Estimates, from a fitted model

For each compound: ML-estimated band gap [electron-volts]; ML-estimated modulus of elasticity [GPa]; ML-estimated formation enthalpy [eV per atom]
CdAgPS4 2.71, 44.7, -0.47
Tl0.2Cs0.8Hg3As2Cl3 2.01, 26.5, -0.73
SrH2N2O5 4.23, 31.0, -1.03
Al2Zn6Ge3Sb2P6 1.03, 103, -0.31
KEuCrS3 1.32, 62, -1.61
V0.94Ca0.06O2 0.77, 156, -2.54
Li1.8Na0.2ZnI4 4.39, 17.0, -1.15
K2Sn2Hg3Te8 1.02, 23.4, -0.43
NaBrO2 2.98, 32.4, -0.76
ReGeO4 1.21, 274, -1.74
CuIn0.35Ga0.65Te2 1.17, 59, -0.35
Cr2S3.7Se0.3Zn 1.67, 106, -0.96
Cs3Bi1.54Sb0.46Br9 2.48, 18.2, -1.34
Zn0.3Hg0.7Se 0.47, 48.9, -0.40
PbLiTeF 1.52, 41.3, -1.51
Co0.5Lu0.5CeO3 1.98, 168, -3.28
Ge0.3Sn0.7Se 0.92, 41.8, -0.42
Ba2SnS2Se2 [P21/m] 2.23, 40.3, -1.65
Mg0.77Zn0.23F2 10.24, 129, -3.60
Ca0.85Sr0.15B6 1.29, 222, -0.45
Na3LiFe2O5 [P21/c, no. 14] 2.27, 83, -1.82
EuZnSi0.1Ge0.9S4 2.51, 59, -1.26
Si0.8Ga0.2 0.70, 125, 0.02
Ba17Ho15.68Nd0.32Ca8Pt4O57 2.94, 154, -3.21
Bi0.5Sc1.5O3 3.46, 183, -3.18
RbGaI4 2.94, 13.3, -1.01
CsCeMgSe3 2.52, 33.6, -1.87
V2Tl4S11 1.52, 27.2, -0.49
Na2Zn(SiS3)2 3.72, 38.4, -1.09
Na3TeBrO4 3.79, 47.3, -1.73
Gd4GaSbS8.82Se0.18 2.26, 77, -1.74
Sr2Al2O5 5.99, 156, -3.37